Estimates, from a fitted model

For each compound: ML-estimated C11 [GPa]; ML-estimated volume per atom [Å³]; ML-estimated bulk modulus K [GPa]
Mn₃In₂Si₃O₁₂ | 260, 11.1, 160
Co₃CaClF₁₀ | 90, 13.5, 53
ZrMo₂S₈ | 59, 23, 26
CaS2H2 | 48, 18.4, 21
Fe₀.₁₁Ni₀.₈₉ intermetallic | 260, 11.0, 190
Fe0.9Ni0.1 | 200, 11.9, 150
Ru₀.₈₆Pt₀.₁₄ intermetallic | 534, 13.8, 310
titanium niobium carbide Ti₀.₇₅Nb₀.₂₅C₀.₉₁ | 533, 10.7, 250
scandium osmium antimonide ScOs₄Sb₁₂ | 190, 23, 110
Fe2.925Ca0.0729Sr0.0081Mg0.069Al1.9Ti3O12 | 300, 10.3, 170
Cu₃Al₂Si₃O₁₂ | 290, 9.6, 160
ZnSi₄Ni₆O₁₅ | 270, 9.9, 180
F | 6.3, 15.2, 4.0
lanthanum gadolinium hydride La₀.₉₅Gd₀.₀₅H₆ | 72, 9.5, 41
Be₀.₁₂₇₈Ga₀.₇₁₄Pd₀.₇₂₄₂Au₀.₄₃₄ intermetallic | 180, 14.9, 140
strontium aluminum oxide Sr₀.₉Al₀.₁O | 170, 16.4, 100